amorphous Zr66Ni21P6Ti7 | ML-r2SCAN meta-GGA (remark: a learned potential made the glass; the modulus is about 15% above a fully relaxed glass's) | Young's modulus 81 GPa
Ge25Sb29Te46 glass (at.%) | ML-r²SCAN+rVV10 (remark: a learned potential made the glass) | density 5.74 g/cm³
In0.3125Al0.4375Ga0.25N/AlN heterojunction, coherently strained to (0001)-oriented In0.0625Ga0.9375N | ML-HSE06 + SOC (remark: this method failed a lab check) | hole barrier from the first layer into the second 0.51 eV
Bi0.5Y0.5ScO3/BaZrO3 heterojunction, coherently strained to (001)-oriented PbHf0.25Sn0.75O3 | an ML model of a dielectric-dependent hybrid + SOC (remark: this method failed a lab check) | hole barrier from the first layer into the second 1.10 eV
Nd8Sc23TiO48 (space group P2) | ML-r2SCAN meta-GGA (remark: 4f levels left out) | predicted band gap 0.79 eV
orthorhombic AgScSnS3 (space group No. 63), (130) surface plane | ML-RPBE | adsorption energy of O by RPBE 1.16 eV
triclinic C10H24MnN2O16S2 (space group No. 2) | ML-r²SCAN+U+rVV10 | hole mass 15.4 m_e
film of Ni3Sb on Si (110) | ML-r2SCAN meta-GGA | interface energy -0.32 J/m²
(GeO2)0.857(Al2O3)0.143 glass | ML-r²SCAN+rVV10 (remark: a learned potential made the glass) | Young's modulus 59 GPa
orthorhombic Rb4HfO4 (space group No. 54) | ML-r2SCAN meta-GGA | energy of formation -2.21 eV per atom
monoclinic CaN2Cl2 (space group No. 12) | ML-r²SCAN+rVV10 | mean electron mass 1.94 electron masses
monoclinic Ca2Mn3(HPO4)2(PO4)2 (space group No. 14), (10-1) surface plane, from the bulk band edges | ML-HSE06 hybrid DFT | ionization potential 6.80 eV
monoclinic ordered Ti0.9375Hf0.0625S2 (space group No. 8), (110) surface plane | ML-r2SCAN meta-GGA | surface energy 0.37 J/m²
tetragonal WSi2 (001)/cubic MgAl2O4 (110), fit 3 | ML-r²SCAN+rVV10 (remark: this method failed a lab check) | work of separation 1.68 J/m²
TaBa deposited on amorphous SiO2 | ML-r2SCAN meta-GGA (remark: a learned potential made the glass) | unrelaxed work of separation 2.50 J/m²
Mo3Cd deposited on amorphous ZrO2 | ML-r2SCAN meta-GGA (remark: a learned potential made the glass; this method failed a lab check) | effective work function 3.95 eV